Machine-learning estimates, not calculations

We ran surrogate DFT (r2SCAN) on vacancy-assisted diffusion of substitutional As on Al sites in θ-alumina (charge state -1) and found that its migration barrier is 3.24 eV.

We ran ML-DFT (r2SCAN) on La migration by the vacancy mechanism in SiC (space group P63mc) (4H, on C's site, paired with a vacancy of C, charge +3) and found that its migration barrier is 5.45 eV.

We ran surrogate DFT (r2SCAN) on vacancy-assisted diffusion of substitutional As on O sites in monoclinic zirconia (charge state -1) and found that its migration barrier is 2.9 eV.